Properties predicted by machine learning for possibly hypothetical materials

We ran ML-r²SCAN on CoSrSi₂ (Cmcm) and found that its current spin polarization is 17 %.
When RuCdO₃ (Pnma) is calculated with ML-r²SCAN, the current spin polarization is -100 %.
We ran ML-r²SCAN on TiFe4Sb (F-43m) and found that its current spin polarization is 19 %.
We ran ML-r2SCAN+rVV10 on In₂Mo₆NF (Fm3̄m) and found that its current spin polarization is -1 %.
When AuMn₂HfSe₂S₃ (Pm) is calculated with ML-r²SCAN, the current spin polarization is 13 %.
When ZnNi₄Cu (C2/m) is calculated with ML-r²SCAN, the current spin polarization is 54 %.
When W₁₀Mo₁₂InAl (R3m) is calculated with ML-r²SCAN, the current spin polarization is -5 %.
When Re₂AuSe₄ (Fd3̄m) is calculated with ML-r2SCAN+rVV10, the current spin polarization is 3 %.
We ran ML-r²SCAN on Fe2Co3Cu (P-1) and found that its current spin polarization is 81 %.
We ran ML-r²SCAN on CrTi₆As (Pm3̄) and found that its current spin polarization is 5 %.
We ran ML-r2SCAN+U on CrFeO4 (Cmmm) and found that its current spin polarization is 98 %.
We ran ML-r²SCAN on MgRu2B2 (P4/mbm) and found that its current spin polarization is 0 %.